Machine-learning estimates, not calculations

formula & theory & remark & separation work [J/m2] \\
\hline
film of copper gallium oxide (01$\bar{1}$2) (R$\bar{3}$m) on barium bismuthate (111) (C2/m) & estimated r2SCAN+rVV10 & - & 1.09 \\
film of sodium(110) (Im$\bar{3}$m) on bismuth stannate (110) (Fd$\bar{3}$m) & estimated r2SCAN+rVV10 & this method failed a lab check: work of separation & 1.51 \\
film of Sc$_5$Si$_3$(10$\bar{1}$0) (P6$_3$/mcm) on strontium pyroniobate (010) (Cmc2$_1$) & estimated r2SCAN+rVV10 & this method failed a lab check: work of separation & 2.41 \\
film of vanadium dihydride (111) (Fm$\bar{3}$m) on neodymium hexaboride (111) (Pm$\bar{3}$m) & estimated r2SCAN+rVV10 & - & 2.2 \\
film of TaNi$_2$(110) (I4/mmm) on indium(110) (I4/mmm) & estimated r2SCAN+rVV10 & - & 2.56 \\
Pnma FeB(110) on Fm-3m MnO(100) & estimated r2SCAN+rVV10 & this method failed a lab check: work of separation & 1.57 \\
Pnma HfSi(210) on C2/m Ni3Sn4(100) & estimated r2SCAN+rVV10 & - & 2.86 \\
Fm-3m Pt(111) on P41212 SiO2(001) & estimated r2SCAN+rVV10 & this method failed a lab check: work of separation & 1.64 \\
P6222 TaGe2(10-11) on C2/m Nb6C5(021) & estimated r2SCAN+rVV10 & - & 2.99 \\
film of SrHg(110) (Pm$\bar{3}$m) on copper tantalum selenide (110) (P$\bar{4}$3m) & estimated r2SCAN+rVV10 & this method failed a lab check: work of separation & 1.24 \\
film of yttrium hexaboride (111) (Pm$\bar{3}$m) on yttrium monoselenide (100) (Fm$\bar{3}$m) & estimated r2SCAN+rVV10 & - & 1.09 \\
Cmcm CaAg(001) on Pm-3m HfRu(110) & estimated r2SCAN+rVV10 & - & 2.31 \\
film of YNi$_2$(110) (Fd$\bar{3}$m) on potassium telluride (111) (Fm$\bar{3}$m) & estimated r2SCAN+rVV10 & this method failed a lab check: work of separation & 0.71 \\
film of PdCu$_3$(100) (Pm$\bar{3}$m) on Ta$_4$AlC$_3$(0001) (P6$_3$/mmc) & estimated r2SCAN+rVV10 & - & 4.53 \\
film of LaPt$_2$(111) (Fd$\bar{3}$m) on tungsten carbide (10$\bar{1}$0) (P$\bar{6}$m2) & estimated r2SCAN+rVV10 & - & 3.49 \\
Pm-3m ThRh3(100) on Fd-3m YIr2(100) & estimated r2SCAN+rVV10 & - & 4.41 \\